Surrogate-model predictions

We ran ML-estimated r2SCAN+rVV10 on LaZn$_{5}$ (11-21) grown on LaMg (111) and found that its work of separation is 2.1 J/m².

When LiZnN (110) grown on ZnWO$_{4}$ (010) is calculated with ML-estimated r2SCAN+rVV10, the work of separation is 1.1 J/m².

When Fm-3m PaN(111) on P6322 BaAl2O4(0001) is calculated with ML-estimated r2SCAN+rVV10 (remark: this method failed a lab check: work of separation), the work of separation is 2 J/m².

We ran ML-estimated r2SCAN+rVV10 on Cu$_{2}$CdGeTe$_{4}$ (001) grown on ZnCl$_{2}$ (010) and found that its work of separation is 0.5 J/m².

We ran ML-estimated r2SCAN+rVV10 on I4/mmm TaNi2(001) on Pm-3m Fe4N(100) and found that its work of separation is 4.7 J/m².

When P6/mmm ScB2(0001) on P-3m1 La2O2Se(0001) is calculated with ML-estimated r2SCAN+rVV10 (remark: this method failed a lab check: work of separation), the work of separation is 1.8 J/m².

When P42/mnm CoGa3(100) on I-42d AgGaSe2(101) is calculated with ML-estimated r2SCAN+rVV10 (remark: this method failed a lab check: work of separation), the work of separation is 1.3 J/m².

We ran ML-estimated r2SCAN+rVV10 on monoclinic MoTe$_{2}$ (001) grown on Pb (110) and found that its work of separation is 0.6 J/m².

We ran ML-estimated r2SCAN+rVV10 on Fm-3m Ag(111) on Pm-3m CsAu(100) (remark: this method failed a lab check: work of separation) and found that its work of separation is 1 J/m².

We ran ML-estimated r2SCAN+rVV10 on TaSi$_{2}$ (10-10) grown on ZnSnP$_{2}$ (110) (remark: this method failed a lab check: work of separation) and found that its work of separation is 2 J/m².

We ran ML-estimated r2SCAN+rVV10 on TiSi (001) grown on Ho (10-11) and found that its work of separation is 2.9 J/m².

When Sb$_{2}$Te$_{3}$ (0001) grown on MgB$_{4}$ (100) is calculated with ML-estimated r2SCAN+rVV10, the work of separation is 0.5 J/m².